Machine-learning estimates for materials that may not exist

| Formula | Space group | Case | Theory | Result |
|---|---|---|---|---|
| Ta2V | I4/mcm | V and Ta on each other's sites, charge: 0 | ML-DFT-r2SCAN | energy cost of swapping two nearby atoms 0.4 eV |
| tetragonal Ti4CoIr | I4_1/amd, No. 141 | (102)-oriented surface | ML-DFT-r2SCAN | r²SCAN adsorption energy of H -1.2 eV |
| Cu(001)/ZnAl2O4(001) | - | - | ML-r2SCAN+rVV10 with HSE06 band edges | Schottky barrier to the conduction band 2.4 eV |
| cubic GaN(110) deposited on orthorhombic GeS(100) | - | - | ML-r2SCAN+rVV10 with HSE06 band edges | band offset VBM(film) − VBM(substrate) -1.5 eV |